melt-quenched amorphous silicon scandium magnesium oxide (Sc/(Si+Sc+Mg) = 0.25, Mg/(Si+Sc+Mg) = 0.1)
functional: ML-r²SCAN
remark: a learned potential made the glass
formation energy: -3.09 eV/atom

melt-quenched amorphous Se-Sc (34 at.% Sc, balance Se)
functional: ML-r2SCAN+D3
remark: a learned potential made the glass
formation energy: -1.25 eV/atom

amorphous Si59Al27Y14 oxynitride with 7% N
functional: ML-r²SCAN
remark: a learned potential made the glass
formation energy: -2.93 eV/atom

melt-quenched amorphous silicon aluminum lanthanum oxide (Al/(Si+Al+La) = 0.41, La/(Si+Al+La) = 0.13)
functional: ML-r²SCAN
remark: a learned potential made the glass
formation energy: -3.11 eV/atom

amorphous Se46Y36Sr18 oxynitride with 5% N
functional: ML-r²SCAN
remark: a learned potential made the glass
formation energy: -2.52 eV/atom

amorphous Si95V5 oxynitride with 21% N
functional: ML-r²SCAN
remark: a learned potential made the glass
formation energy: -2.43 eV/atom

melt-quenched amorphous strontium silicon oxide (Si/(Sr+Si) = 0.38)
functional: ML-r²SCAN
remark: a learned potential made the glass
formation energy: -3.17 eV/atom

amorphous Mg62S38 oxide
functional: ML-r²SCAN
remark: a learned potential made the glass
formation energy: -2.67 eV/atom

melt-quenched amorphous Te-Ge-Ga (24 at.% Ge and 23 at.% Ga, balance Te)
functional: ML-r2SCAN+D3
remark: a learned potential made the glass
formation energy: -0.12 eV/atom

melt-quenched amorphous SiTaAlON (25.9 at.% Si, 6.7 at.% Ta, 2.5 at.% Al, 50.7 at.% O and 14.3 at.% N)
functional: ML-r²SCAN
remark: a learned potential made the glass
formation energy: -2.43 eV/atom

melt-quenched amorphous SiTaYON (19.5 at.% Si, 9.4 at.% Ta, 4.7 at.% Y, 60.5 at.% O and 6 at.% N)
functional: ML-r²SCAN
remark: a learned potential made the glass
formation energy: -2.84 eV/atom

melt-quenched amorphous Te-As-Si-S (34 at.% As, 19 at.% Si and 12 at.% S, balance Te)
functional: ML-r2SCAN+D3
remark: a learned potential made the glass
formation energy: -0.02 eV/atom